| formula | space group | case | functional | remark | result |
|---|---|---|---|---|---|
| film of Rh (001) on anti-CdI2-type Ta<sub>2</sub>C (01−11) | - | - | ML-r2SCAN+rVV10 | this method failed a lab check | ideal work of separation 5.19 J m-2 |
| KSi<sub>2</sub>S<sub>4</sub>(SH)·H<sub>2</sub>S | Fdd2 | - | ML-r²SCAN | - | static k value 5.95 |
| AlLa<sub>3</sub>S<sub>6</sub> | Pmma | Al-on-La antisite (AlLa) | ML-r2SCAN with HSE06 band edges | further charges may be stable | acceptor ionization energy (0/-) 1.91 eV |
| amorphous tungsten silicon oxide (Si/(W+Si) = 0.38) | - | - | ML-r2SCAN+rVV10 | a learned potential made the glass | formation energy -2.44 eV/atom |
| AuIr<sub>2</sub>Ti<sub>2</sub> | P4/mbm | - | ML-r²SCAN | - | bulk resistivity at room temperature 41.0 uOhm cm |
| PtNi<sub>2</sub>CoFe<sub>2</sub> | P2/m | - | ML-r²SCAN | - | shear elastic modulus 86 GPa |
| Mo<sub>3</sub>RbCs<sub>2</sub>I<sub>12</sub> | Cm | - | ML-r2SCAN+U | - | CBM effective mass 3.2 m_0 |
| LaIn3Se6 | R3m | - | ML-r2SCAN+rVV10 | - | formation energy -1.04 eV/atom |
| (001) BaKP surface | P4/nmm | - | ML-r2SCAN+rVV10 | - | ionization energy 2.02 eV |
| film of Al (001) on CuAl2-type Ta<sub>2</sub>Si (112) | - | - | ML-r2SCAN+rVV10 | this method failed a lab check | ideal work of separation 3.22 J m-2 |
| Ca2AgScTe4 | P2/m | at 300 K | ML-r2SCAN+rVV10 | - | lattice thermal conductivity κ<sub>pure</sub> of isotopically pure material 1.11 W/m-K |
| cubic TaIr<sub>3</sub> (110) on top of tetragonal TbPO<sub>4</sub> (110) | - | - | ML-r2SCAN+rVV10 with HSE06 band edges | this method failed a lab check; 4f levels left out | E<sub>c</sub> − E<sub>F</sub> at the interface 3.24 eV |